Estimates from a network trained on simulations:

ML-r²SCAN+rVV10 with HSE06 band edges predicts that Im-3m Nb(110) on Fm-3m NaI(100), fit 2 (remark: this method failed a lab check) has a φBn of 0.99 eV.

an ML model of a dielectric-dependent hybrid+SOC predicts that the CaHfO₃/Ba₀.₅Sr₀.₅Hf₀.₅Ge₀.₅O₃ interface, coherently strained to (001)-oriented CaZr₀.₇₅Hf₀.₂₅O₃ (remark: this method failed a lab check) has a valence-band edge of CaHfO₃ above that of Ba₀.₅Sr₀.₅Hf₀.₅Ge₀.₅O₃ of -0.03 eV.

ML-r2SCAN meta-GGA gives Ti₂(PuN₂)N₂ (space group P-3m1, no. 164) (remark: without LO-TO splitting) an ω_max(Γ) of 685 cm-1.

an ML model of a dielectric-dependent hybrid+SOC gives the β-Al₀.₅In₀.₂₅Ga₁.₂₅O₃/β-AlGaO₃ interface, coherently strained to (001)-oriented β-Al₀.₇₅Ga₁.₂₅O₃ (remark: this method failed a lab check) a valence-band edge of β-Al₀.₅In₀.₂₅Ga₁.₂₅O₃ above that of β-AlGaO₃ of 0.23 eV.

ML-r²SCAN+rVV10 with HSE06 band edges gives a BeO(10-10)/SiC₂N₄(100) stack a valence-band edge of BeO above that of SiC₂N₄ of -1.64 eV.

ML-r2SCAN meta-GGA gives vanadium manganese silicide (V₂MnSi₆) (space group C222, no. 21) a predicted energy band gap of 0.00 eV.

ML-HSE06+SOC predicts that the In₀.₅Al₀.₃₁₂₅Ga₀.₁₈₇₅P/Al₀.₂₅Ga₀.₇₅As₀.₇₅P₀.₂₅ interface, coherently strained to (001)-oriented GaAs₀.₇₅P₀.₂₅ (remark: this method failed a lab check) has a valence-band edge of In₀.₅Al₀.₃₁₂₅Ga₀.₁₈₇₅P above that of Al₀.₂₅Ga₀.₇₅As₀.₇₅P₀.₂₅ of -0.39 eV.

ML-r²SCAN+rVV10 gives Be₇HgPo₄Te₄ (space group C2, no. 5) a predicted energy band gap of 1.88 eV.

an ML model of the study of a defect (r²SCAN, against HSE06's band edges) predicts that Mg on Al's site in SrAl4O7 (space group C2/c) (remark: further charges may be stable) has an E_form (mid-gap Fermi level, growth conditions favoring the defect) of 0.61 eV.

ML-r2SCAN meta-GGA predicts that a neutral Se vacancy defect in cesium platinum selenide (CsPt₂Se₃) (space group P-3m1, no. 164) (μ_Se at the Se-rich limit) has a defect formation energy of 2.69 eV.

ML-r²SCAN+U predicts that cobalt iron oxide (Co₂FeO₄) (space group C2/c, no. 15) (for T = 300 K) has a lattice contribution to thermal conductivity in the isotopically pure limit of 21.0 W m⁻¹ K⁻¹.

ML-HSE06 hybrid DFT predicts that (NO₂)₈TaSb₇F₄₈ (space group Immm, no. 71) has a predicted energy band gap of 5.74 eV.